Surrogate-model predictions

Calculations on substitutional In on the Ga site complexed with vanadium at an interstitial site in hexagonal GaN with ML-HSE (remark: shallow levels aren't counted) yield a (2+/1+) double donor level below the conduction band of 1.11 eV.